Rough figures, taken from calculations and perturbed at random

Within approximate r2SCAN, interstitial Ag [0] in BeO (wurtzite, unpaired electrons: 1) is found to have a migration barrier (within the (0 0 1) plane) of 1.19 eV.
A complex of substitutional C on the N sublattice and interstitial O in β-Si3N4 [P63/m] was studied in approximate HSE06, where its fixed-charge binding energy (q = 0) equals 1.78 eV.